Calculated results with some random noise added

We ran approximate HSE06 on Al at a site normally held by Hf in the first coordination shell of Y on the Hf sublattice in polar orthorhombic HfO2 [Pca21] (remark: the host may rearrange around Al_Hf–Y_Hf(+1); the host may rearrange around Al_Hf(+1)) and found that its pair binding energy at total charge +1 is 1.44 eV.